Machine-learning estimates, not calculations

According to surrogate r²SCAN, migration of the Li$_\text{Ge}$–V$_\text{Ge}$ pair in diamond-cubic Ge (Fd-3m) (q=-2) has a migration barrier of 1.08 eV. At the estimated r²SCAN level, nitrogen diffusing interstitially in θ-Al$_2$O$_3$ (C2/m) (q=+3) shows a migration barrier of 1.21 eV. According to ML-predicted HSE, bromine diffusing interstitially in rhombohedral YOF (R-3m) (q=-1) has a migration barrier of 1.24 eV. At the ML-estimated r²SCAN level, gallium diffusing interstitially in zircon-type HfSiO$_4$ (I4$_1$/amd) (q=-1) shows a migration barrier of 0.44 eV. According to ML-estimated HSE, molybdenum diffusing interstitially in rhombohedral LaAlO$_3$ (R-3c) (q=+4) has a migration barrier of 2.38 eV. According to ML-estimated r²SCAN, nitrogen diffusing interstitially in tetragonal SnO (P4/nmm) (q=-3) has a migration barrier of 1.23 eV. At the ML-estimated HSE level, cadmium diffusing interstitially in orthorhombic Si$_2$N$_2$O (Cmc2$_1$) (q=0) shows a migration barrier of 0.55 eV. According to surrogate r²SCAN, tin diffusing interstitially in zinc-blende AlAs (F-43m) (q=+2) has a migration barrier of 1.36 eV.